monoclinic HfCoRbS3 (P21/m)
functional: ML-r²SCAN and r²SCAN+rVV10
electronic contribution to the dielectric constant: 6.84

Os2GeSi (P21)
functional: ML-r²SCAN and r²SCAN+rVV10
electronic contribution to the dielectric constant: 21.7

orthorhombic AuPrS3 (Pnma)
functional: ML-r2SCAN
r2SCAN high-frequency relative permittivity: 9.8

tetragonal BeZn2HgTe4 (I-42m)
functional: ML-r2SCAN
electronic contribution to the dielectric constant: 8.5

orthorhombic Nb2Sr4O9 (Immm)
functional: ML-HSE06
electronic contribution to the dielectric constant: 3.78

orthorhombic Al4CdAs4S (Imm2)
functional: ML-HSE06, on the structure from r²SCAN+rVV10
optical dielectric constant ε∞ calculated with HSE06: 7.62

monoclinic C4H8I2GeO2 (C2/c)
functional: ML-r²SCAN and r²SCAN+rVV10
electronic contribution to the dielectric constant: 3.54

monoclinic VZrBaAgO6 (C2/c)
functional: ML-r2SCAN
r2SCAN high-frequency relative permittivity: 4.43